Surrogate-model predictions

{"compound": "Cu3Al(100)/Nb4N5(100) stack", "method": "ML-estimated r2SCAN+rVV10", "work per unit area to separate the interface into two free surfaces [J/m²]": 2.1}
{"compound": "Imm2 Cu2SnTe3(121) on I4/m Hf5Te4(100)", "method": "ML-estimated r2SCAN+rVV10", "work per unit area to separate the interface into two free surfaces [J/m²]": 1.1}